Surrogate-model predictions

Crystal, Method, Remark, Work of separation [J/m²]
Pnma LaYO3(001) on I-42d CuAlTe2(110), surrogate r²SCAN+rVV10, -, 1.6
CrSi2-type tantalum digermanide (0001)/face-centered cubic gold(111) stack, surrogate r²SCAN+rVV10, -, 2.5
rhombohedral strontium cyanamide (112̄0)/tetragonal barium titanate (110) stack, surrogate r²SCAN+rVV10, -, 1.1
cubic Pd₁₃Te₃(100)/B1 magnesium oxide (100) stack, surrogate r²SCAN+rVV10, this method failed a lab check: work of separation, 1
D88 pentatitanium trisilicide (101̄0)/C15 PrPt₂(100) stack, surrogate r²SCAN+rVV10, -, 3.7
film of scandium(0001) on magnesium titanate (101̄4), surrogate r²SCAN+rVV10, this method failed a lab check: a work of adhesion's change between two substrates, 2.2
hexagonal Nb₂AlC(101̄0)/orthorhombic barium zinc oxysulfide (110) stack, surrogate r²SCAN+rVV10, this method failed a lab check: work of separation, 1.9
Fm-3m Co(111) on Fm-3m Pb(111), surrogate r²SCAN+rVV10, -, 2.4
P6/mmm VB2(10-12) on I-4 Cu2ZnGeTe4(001), surrogate r²SCAN+rVV10, this method failed a lab check: work of separation, 2.3
orthorhombic Sr₃Sn₂O₇(100)/B1 lithium fluoride (100) stack, surrogate r²SCAN+rVV10, -, 0.6
tetragonal Mo₃B₂(201)/hexagonal dihafnium sulfide (0001) stack, surrogate r²SCAN+rVV10, -, 4.5
cubic MgAg(100)/ζ-Fe2N-type ditungsten carbide (010) stack, surrogate r²SCAN+rVV10, -, 3.1
P4/nmm SnO(001) on Immm Rb2PtS2(001), surrogate r²SCAN+rVV10, -, 0.3
orthorhombic CaTi₂O₄(010)/cubic hafnium nitride (100) stack, surrogate r²SCAN+rVV10, -, 2.6
P4/mmm NbIr(100) on P21/c As2Se3(010), surrogate r²SCAN+rVV10, this method failed a lab check: work of separation, 2.7
C2/m CoGe(001) on Fm-3m Pt(111), surrogate r²SCAN+rVV10, -, 3.7
hexagonal molybdenum phosphide (101̄1)/cubic CoGa(110) stack, surrogate r²SCAN+rVV10, -, 3.3
monoclinic niobium pentoxide (100)/β-TeO₃(0001) stack, surrogate r²SCAN+rVV10, -, 1.9
Fm-3m Al(111) on P42/mnm TaO2(110), surrogate r²SCAN+rVV10, -, 1.6
trigonal SrMg₂N₂(0001)/cubic magnesium sulfide (100) stack, surrogate r²SCAN+rVV10, -, 0.6
P-3m1 HfS2(0001) on R-3 CaSnO3(0001), surrogate r²SCAN+rVV10, -, 0.4
Fm-3m La(100) on Fm-3m ScS(100), surrogate r²SCAN+rVV10, -, 1.7
P21/c MoO2(010) on I4/mcm TiSb2(110), surrogate r²SCAN+rVV10, -, 2.3
tetragonal Nb₅Se₄(100)/trigonal Co₂AlSi₂(011̄1) stack, surrogate r²SCAN+rVV10, -, 0.8
AlB2-type ThNi₂(101̄1)/hexagonal titanium diboride (0001) stack, surrogate r²SCAN+rVV10, -, 5
I4/m Nb4N5(001) on Fm-3m Rb2TeCl6(100), surrogate r²SCAN+rVV10, this method failed a lab check: work of separation, 0.5
P213 RhSi(110) on C2/m Ni3Sn4(001), surrogate r²SCAN+rVV10, -, 2.2
tetragonal Hf₃Te₂(001)/tantalum nitride (101̄1) [P6̄m2] stack, surrogate r²SCAN+rVV10, -, 1.7
B2 LiTl(100)/tetragonal Hf₃Ge(100) stack, surrogate r²SCAN+rVV10, -, 2.2
R-3m AgInO2(01-12) on Pnma BaH2(001), surrogate r²SCAN+rVV10, -, 1.2
orthorhombic V₃B₄(001)/full-Heusler Co₂MnAl(100) stack, surrogate r²SCAN+rVV10, -, 5.2
monoclinic Pd₇Se₂(001)/orthorhombic Gd₃GaO₆(110) stack, surrogate r²SCAN+rVV10, this method failed a lab check: work of separation, 1.2